Output of a DFT surrogate for known or invented materials:

compound & symmetry & system & method & activation energy for migration [eV] \\
\hline
NaLaYAl7C7 & #156 & C_i diffusion, path: the easiest & ML-r2SCAN on a learned potential's paths & 1.36 \\
CaFe2P2 & #139 & Ca vacancy (Va_Ca) diffusion, path: the easiest & ML-r2SCAN on a learned potential's paths & 1.78 \\
FrRbS & #194 & Rb vacancy (Va_Rb) diffusion, ion charge: 2, path: the easiest & ML-HSE06 on a learned potential's paths & 0.41 \\
Sc2OSe2 & #129 & Sc vacancy (Va_Sc) diffusion, ion charge: 3, path: the easiest & ML-r2SCAN+rVV10 on a learned potential's paths & 1.22 \\
BaPt2Au2 & #139 & Ba vacancy (Va_Ba) diffusion, path: the easiest & ML-r2SCAN on a learned potential's paths & 2.16 \\
AuSn5Ge & #156 & Sn_i diffusion, path: the easiest & ML-r2SCAN on a learned potential's paths & 0.21 \\
Be2(PoO3)Br2 & Pccn & Br migration by the vacancy mechanism, charge: -1, path: the easiest & ML-HSE06 on a learned potential's paths & 0.88 \\
IrPd2Zn5 & #139 & Zn vacancy (Va_Zn) diffusion, path: the easiest & ML-r2SCAN on a learned potential's paths & 0.70 \\
LaAu2O2 & #141 & Au vacancy (Va_Au) diffusion, ion charge: 1, path: the easiest & ML-r2SCAN on a learned potential's paths & 0.53 \\
K3Tm3CuNiSbS9 & #6 & Sb vacancy (Va_Sb) diffusion, ion charge: 1, path: the easiest & ML-HSE06 on a learned potential's paths & 1.40 \\
BaNi2S3 & Cmcm & Ba migration by the vacancy mechanism, charge: 2, path: the easiest & ML-r2SCAN+rVV10 on a learned potential's paths & 1.25 \\
BN & #216 & N vacancy (Va_N) diffusion, ion charge: -3, path: the easiest & ML-HSE06 on a learned potential's paths & 4.52 \\
BaSnTeO6 & #163 & O vacancy (Va_O) diffusion, ion charge: 2, path: the easiest & ML-HSE06 on a learned potential's paths & 1.03 \\
Sc2Se3 & #70 & Se vacancy (Va_Se) diffusion, ion charge: -2, path: the easiest & ML-r2SCAN+rVV10 on a learned potential's paths & 1.70 \\
Li2MgNiO4 & #13 & Li vacancy (Va_Li) diffusion, ion charge: 3, path: the easiest & ML-r2SCAN on a learned potential's paths & 0.76 \\
Hg2Ti4N3 & #164 & N vacancy (Va_N) diffusion, path: the easiest & ML-r2SCAN on a learned potential's paths & 2.66 \\